tetragonal Sr2CaSi2O7 [P-42_1m], interchange of one Ca atom and one Si atom, charge: 0 by ML-DFT-r2SCAN => formation energy of a close antisite pair 4.57 eV
PbHfO3/Sr0.5Pb0.5SnO3 heterostructure on a (001) BaSnO3 substrate by an ML model of a dielectric-dependent hybrid + SOC (remark: this method failed a lab check) => VBO (PbHfO3 relative to Sr0.5Pb0.5SnO3) 0.43 eV
Ag(111) on an Y2Si2O7(111) (thortveitite type) substrate by ML-r²SCAN+rVV10 with HSE06 band edges => Schottky barrier height for electrons 2.66 eV
a-Ge20Sb17Te42S21 (at.%) by ML-r²SCAN+D3 (remark: a learned potential made the glass) => formation energy per atom -0.06 eV/atom
hexagonal BN(0001) with a cubic LaMg2(110) overlayer by ML-r²SCAN+rVV10 with HSE06 band edges (remark: this method failed a lab check) => Schottky barrier height for electrons 1.45 eV
rhombohedral MgCO3 [R-3c], substitutional N on the O site, defect formation energy minimized over growth conditions by ML-r²SCAN with HSE06 band edges (remark: further charges may be stable) => energy of defect formation with the Fermi level at the gap centre 2.81 eV
amorphous Se57Sr18Ti14Al11 oxide by ML-DFT-r2SCAN (remark: a learned potential made the glass) => static relative permittivity 10.4
Ce(001) on a SiC(110) (zinc blende structure) substrate by ML-r²SCAN+rVV10 with HSE06 band edges => Schottky barrier height for electrons 0.67 eV
Pd2Ge/AlN(000-1) interface by ML-DFT-r2SCAN => interfacial energy per unit area (γ_int) 2.30 J m-2
rhombohedral LiTmS2 [R-3m], (10-14) slab, from the bulk band edges by ML-DFT-r2SCAN (remark: 4f levels left out) => valence band maximum below the vacuum level 5.53 eV
monoclinic Zn2ThO4 [C2/m], (20-1) slab, from the bulk band edges by ML-DFT-HSE06 => valence band maximum below the vacuum level 7.09 eV
cubic LaZn(100)/perovskite Ti3AlN(110) junction by ML-r²SCAN+rVV10 (remark: this method failed a lab check) => W_sep 3.59 J m-2